Surrogate-model predictions for known or invented materials:

ML-r2SCAN+rVV10 with HSE06 band edges run on Cu (111) bonded to fluorite-structured BaF2 (110) finished: electron barrier height = 4.1 eV
ML-HSE06+SOC run on Ge0.875Sn0.125/Hg0.4375Zn0.5625S on Si0.5Ge0.5(001) (remark: this method failed a lab check) finished: valence band offset (Ge0.875Sn0.125 relative to Hg0.4375Zn0.5625S) = 1.8 eV
ML-r2SCAN run on MgCo4Ga11 (100) (P2/m, #10) finished: work function φ = 4.2 eV
ML-r2SCAN with HSE06 band edges run on Ba2HgGe2O7 (P-42_1m, #113), oxygen vacancy defect, at the allowed chemical potentials that minimize its formation energy (remark: further charges may be stable) finished: energy of defect formation with the Fermi level at the gap centre = 1.0 eV
ML-r2SCAN run on AgMg2AlSe4 (I-42m, #121), absolute temperature 300 K finished: lattice contribution to thermal conductivity in the isotopically pure limit = 2.7 W/mK
ML-HSE06+SOC run on In0.5Al0.25Ga0.25P/In0.4375Ga0.5625As0.125P0.875 grown on GaAs(110) (remark: this method failed a lab check) finished: conduction band offset (In0.4375Ga0.5625As0.125P0.875 relative to In0.5Al0.25Ga0.25P) = -0.2 eV
ML-r2SCAN with HSE06 band edges run on V3Pt/AlN (0001) (remark: this method failed a lab check) finished: electron barrier height = 2.6 eV
ML-BEEF-vdW, on RPBE's structures run on nickel(II) molybdate (NiMoO4) (P2/c, #13), (010) face finished: ΔE_ads of O* (DFT, BEEF-vdW) = 3.1 eV